Surrogate-model predictions

| compound | space group | system | theory | result |
|---|---|---|---|---|
| monoclinic HfO2 | - | oxygen vacancy beside a Si_O substitution | ML-predicted HSE06 | energy released by the reaction Si_O(-2) + v_O(+2) → Si_O–v_O(0) 2.72 eV |
| C | Fd-3m | first-neighbour pair formed by an interstitial Cu atom and an extra K atom between lattice sites | ML-estimated HSE06 | energy lowering upon pairing, Cu_i(+1) + K_i(+1) → Cu_i–K_i(+2) -0.74 eV |
| α-Al2O3 | R-3c | N on O's site next to interstitial Mn | surrogate HSE06 | Fermi-level-dependent binding energy at the conduction band's bottom -0.04 eV |
| cubic In2O3 | - | first-neighbour pair formed by Co at an interstitial site and one Ga atom in place of a host In atom | estimated HSE06 | binding energy (positive if they attract) (Ga_In(0) + Co_i(+3) → Ga_In–Co_i(+3)) 0.56 eV |
| wurtzite AlN | - | complex of the Si-on-N substitution and Mn occupying one Al site at nearest-neighbour separation | estimated HSE06 | binding energy (positive if they attract) (Mn_Al(+1) + Si_N(+1) → Mn_Al–Si_N(+2)) 1.72 eV |
| wurtzite GaN | - | extra, interstitial sodium atom beside an extra, interstitial fluorine atom | ML-estimated HSE06 | binding energy (positive if they attract) (F_i(+1) + Na_i(+1) → F_i–Na_i(+2)) -0.03 eV |
| α-quartz SiO2 | P3221 | Zn substituting for Si paired with Zr at a Si site | ML-HSE06 | binding energy associated with Zn_Si(+1) + Zr_Si(0) → Zn_Si–Zr_Si(+1) 0.58 eV |
| β-Ga2O3 | - | nearest-neighbor pair of an extra, interstitial F atom and a Zr_Ga substitution | ML-predicted HSE06 | binding energy for all-neutral constituents 3.81 eV |
| c-Si | - | Al_Si-Cl_i complex | surrogate HSE06 | binding energy for E_F pinned at mid-gap 1 eV |